Compound  Method  Remark  ΔVth [V]
stack with a mixed oxide of europium (50%) and holmium (50%) between amorphous SiO2 and amorphous HfO2  ML-r2SCAN  a learned potential made the glass; this method failed a lab check; the HfO2 is largely crystalline  -0.395